Output of a DFT surrogate for real and hypothetical materials (not calculations):

ML-r²SCAN predicts that CoNi3 (P-6m2, No. 187) has an A_U of 0.56.
ML-r²SCAN gives AlPdPtZr (Pmmm, No. 47) an A_U of 3.6.
ML-r²SCAN predicts that Al13Fe (C2/m, No. 12) has an A_U of 0.215.
ML-r²SCAN gives LaPt5Hf2 (Immm) an A_U of 0.67.
ML-r²SCAN predicts that Al2P6Yb5 (Pbam, No. 55) has an A_U of 0.218.
ML-r²SCAN gives As2Hf6Mn (P-62m, No. 189) an A_U of 0.36.
ML-r²SCAN gives Zr9Sc6Ge2IrAu (I4mm) an A_U of 0.56.
ML-r²SCAN predicts that Ga9Hg2La3Mg7 (P-3m1, No. 164) has an A_U of 0.191.